Estimated by a model fitted to DFT

## tetragonal HfSiS(001)/orthorhombic Ni2Si(001) interface
ML-estimated r²SCAN+rVV10 results
work of separation: 1.33 J/m²

## cubic TmAu(111)/α-Ga(111) interface
ML-estimated r²SCAN+rVV10 results
work of separation: 2.46 J/m²

## hexagonal Ru(10-11)/orthorhombic GaO2H(100) interface
ML-estimated r²SCAN+rVV10 results
remark: this method failed a lab check: work of separation
work of separation: 0.98 J/m²

## TaN(10-10) (P-62m)/trigonal Mg3Sb2(0001) interface
ML-estimated r²SCAN+rVV10 results
remark: this method failed a lab check: work of separation
work of separation: 2.54 J/m²

## rhombohedral B13C2(01-12)/tetragonal TiSb2(101) interface
ML-estimated r²SCAN+rVV10 results
work of separation: 2.53 J/m²

## Pm-3m BaSnO3(100) on P42/mnm NiF2(100)
ML-estimated r²SCAN+rVV10 results
work of separation: 0.86 J/m²

## P6/mmm MgB2(0001) on P4/nmm PaAs2(001)
ML-estimated r²SCAN+rVV10 results
work of separation: 2.47 J/m²

## high-temperature BaGeO3(001)/rhombohedral NaN3(01-12) interface
ML-estimated r²SCAN+rVV10 results
work of separation: 0.54 J/m²

## rhombohedral BaTiF6(11-20)/zircon TbVO4(100) interface
ML-estimated r²SCAN+rVV10 results
work of separation: 0.5 J/m²

## hexagonal BaAg5(11-21)/hexagonal Mg(10-10) interface
ML-estimated r²SCAN+rVV10 results
work of separation: 1.48 J/m²

## Pm-3m CoAl(111) on Pnnm CrB4(001)
ML-estimated r²SCAN+rVV10 results
work of separation: 4.39 J/m²

## cubic TiN(100)/orthorhombic NbB(111) interface
ML-estimated r²SCAN+rVV10 results
work of separation: 2.33 J/m²

## Pm-3m TbHg(110) on Cc Cu2GeS3(010)
ML-estimated r²SCAN+rVV10 results
remark: this method failed a lab check: work of separation
work of separation: 2.17 J/m²

## I-42m Zr3GeO8(001) on I4/mmm OsAl2(001)
ML-estimated r²SCAN+rVV10 results
work of separation: 2.27 J/m²

## Immm V3B4(110) on Pa-3 RuTe2(100)
ML-estimated r²SCAN+rVV10 results
remark: this method failed a lab check: work of separation
work of separation: 1.69 J/m²

## cubic InSb(100)/trigonal MgBr2(0001) interface
ML-estimated r²SCAN+rVV10 results
work of separation: 0.17 J/m²